Approximate values from a learned model for known or invented materials (not calculations)

monoclinic C13H16S5 in P2_1; ML-r2SCAN+rVV10; predicted min. direct gap 2.17 eV
YbCd3O4 in Cmce; ML-DFT-r2SCAN; optical reflectivity R at 633 nm 11.2 %